{"compound": "Ba3B", "space_group": "Cm", "method": "ML-r2SCAN", "modulus of elasticity [GPa]": 11.7}